Within ML-r2SCAN, CoZrSb in F-43m (temperature: 300) is found to have an average lattice thermal conductivity κL at 300 K without isotope scattering (Boltzmann transport equation, r2SCAN) of 25.9 W/(m·K).
Cd(0001) in contact with antifluorite-structured Na2O(110) was studied in ML-r2SCAN+rVV10 with HSE06 band edges, where its Schottky barrier to the conduction band equals 0.79 eV.